Machine-learning estimates, not calculations

When I4/mcm W2B(001) on P63/mmc Tb(10-10) is calculated with ML-estimated r2SCAN+rVV10, the work per unit area to separate the interface into two free surfaces is 4.1 J/m².
We ran ML-estimated r2SCAN+rVV10 on Pm-3m RuAl(100) on P4/nmm ZrSiSe(001) and found that its work per unit area to separate the interface into two free surfaces is 2.3 J/m².
We ran ML-estimated r2SCAN+rVV10 on Fd-3m HfW2(100) on F-43m ZnTe(100) (remark: this method failed a lab check: work of separation) and found that its work per unit area to separate the interface into two free surfaces is 2.4 J/m².
We ran ML-estimated r2SCAN+rVV10 on a hexagonal Nb2GaC(0001)/cubic ScRh3(100) stack and found that its work per unit area to separate the interface into two free surfaces is 6.1 J/m².
When a hexagonal Cd(10-11)/orthorhombic Cu3PSe4(010) stack is calculated with ML-estimated r2SCAN+rVV10 (remark: this method failed a lab check: work of separation), the work per unit area to separate the interface into two free surfaces is 0.8 J/m².
We ran ML-estimated r2SCAN+rVV10 on Im-3m Na(110) on Pm-3m PrMg(100) and found that its work per unit area to separate the interface into two free surfaces is 0.7 J/m².
When an AgMg(110)/S-terminated Ti2SC(0001) stack is calculated with ML-estimated r2SCAN+rVV10 (remark: this method has passed no lab check, and failed one on pairs that react), the reversible work per unit area to separate the interface into two free surfaces is 1.8 J/m².
We ran ML-estimated r2SCAN+rVV10 on an orthorhombic ZrPtGe(100)/cubic NiAl(110) stack and found that its work per unit area to separate the interface into two free surfaces is 3.2 J/m².
When a tetragonal MnIr(112)/hexagonal Hf5Ge3(10-10) stack is calculated with ML-estimated r2SCAN+rVV10, the work per unit area to separate the interface into two free surfaces is 4.5 J/m².
We ran ML-estimated r2SCAN+rVV10 on a tetragonal Mo2B(001)/cubic NbIr3(100) stack and found that its work per unit area to separate the interface into two free surfaces is 6.6 J/m².
When a cubic TbHg(110)/orthorhombic Ba3GeO(010) stack is calculated with ML-estimated r2SCAN+rVV10 (remark: this method failed a lab check: work of separation), the work per unit area to separate the interface into two free surfaces is 1.1 J/m².
We ran ML-estimated r2SCAN+rVV10 on a rhombohedral Ni3Se2(10-11)/rhombohedral RbDyO2(0001) stack (remark: this method failed a lab check: work of separation) and found that its work per unit area to separate the interface into two free surfaces is 0.3 J/m².
We ran ML-estimated r2SCAN+rVV10 on Fm-3m ThN(100) on P4mm PbTiO3(100) (remark: this method failed a lab check: work of separation) and found that its work per unit area to separate the interface into two free surfaces is 2.3 J/m².
We ran ML-estimated r2SCAN+rVV10 on a Pd(001)/Ta2C(0001) stack (remark: this method has passed no lab check, and failed one on pairs that react) and found that its reversible work per unit area to separate the interface into two free surfaces is 5.9 J/m².
We ran ML-estimated r2SCAN+rVV10 on a cubic Pt(110)/cubic TbNiSb(110) stack (remark: this method failed a lab check: work of separation) and found that its work per unit area to separate the interface into two free surfaces is 3.7 J/m².
We ran ML-estimated r2SCAN+rVV10 on a cubic CsBr(110)/cubic Lu2Sn2O7(110) stack and found that its work per unit area to separate the interface into two free surfaces is 0.5 J/m².
When a cubic Mo3Ge(100)/cubic ZrRu(100) stack is calculated with ML-estimated r2SCAN+rVV10, the work per unit area to separate the interface into two free surfaces is 4.6 J/m².
We ran ML-estimated r2SCAN+rVV10 on a cubic Al(111)/hexagonal NbGe2(10-10) stack and found that its work per unit area to separate the interface into two free surfaces is 2.5 J/m².
When a tetragonal TaAs(001)/tetragonal Zr3GeO8(001) stack is calculated with ML-estimated r2SCAN+rVV10 (remark: this method failed a lab check: work of separation), the work per unit area to separate the interface into two free surfaces is 1.2 J/m².
When a tetragonal In(101)/cubic NaBr(100) stack is calculated with ML-estimated r2SCAN+rVV10 (remark: this method failed a lab check: work of separation), the work per unit area to separate the interface into two free surfaces is 0.3 J/m².
We ran ML-estimated r2SCAN+rVV10 on Fm-3m VN(100) on P6/mmm ThNi2(10-11) and found that its work per unit area to separate the interface into two free surfaces is 2.3 J/m².
We ran ML-estimated r2SCAN+rVV10 on a cubic RuAl(111)/rhombohedral PdCoO2(01-15) stack and found that its work per unit area to separate the interface into two free surfaces is 3.7 J/m².
When a tetragonal ZrAl3(101)/orthorhombic RbO(011) stack is calculated with ML-estimated r2SCAN+rVV10 (remark: this method failed a lab check: work of separation), the work per unit area to separate the interface into two free surfaces is 0.4 J/m².
When Pm-3m SrMg(110) on I-42d CuGaS2(101) is calculated with ML-estimated r2SCAN+rVV10 (remark: this method failed a lab check: work of separation), the work per unit area to separate the interface into two free surfaces is 1.8 J/m².
When a tetragonal Ca4As2O(001)/tetragonal Ba2OTe(001) stack is calculated with ML-estimated r2SCAN+rVV10, the work per unit area to separate the interface into two free surfaces is 0.4 J/m².
When an orthorhombic NiSi(011)/hexagonal NbN(10-10) stack is calculated with ML-estimated r2SCAN+rVV10, the work per unit area to separate the interface into two free surfaces is 2 J/m².
We ran ML-estimated r2SCAN+rVV10 on a tetragonal Fe2B(001)/trigonal Hf2N2S(01-11) stack (remark: this method failed a lab check: work of separation) and found that its work per unit area to separate the interface into two free surfaces is 2.5 J/m².
When a cubic Mo(110)/hexagonal LaGa2(10-12) stack is calculated with ML-estimated r2SCAN+rVV10, the work per unit area to separate the interface into two free surfaces is 3 J/m².
When a cubic Ta(110)/rhombohedral CaSnF6(01-12) stack is calculated with ML-estimated r2SCAN+rVV10 (remark: this method failed a lab check: work of separation), the work per unit area to separate the interface into two free surfaces is 1.6 J/m².
We ran ML-estimated r2SCAN+rVV10 on a tetragonal V3S(110)/orthorhombic AlO2H(100) stack (remark: this method failed a lab check: work of separation) and found that its work per unit area to separate the interface into two free surfaces is 0.8 J/m².
When Pm-3m ErMg(100) on P6422 TaSi2(10-10) is calculated with ML-estimated r2SCAN+rVV10, the work per unit area to separate the interface into two free surfaces is 3.5 J/m².
We ran ML-estimated r2SCAN+rVV10 on a cubic TaC(100)/tetragonal ZrO2(001) stack (remark: this method failed a lab check: work of separation) and found that its work per unit area to separate the interface into two free surfaces is 1.9 J/m².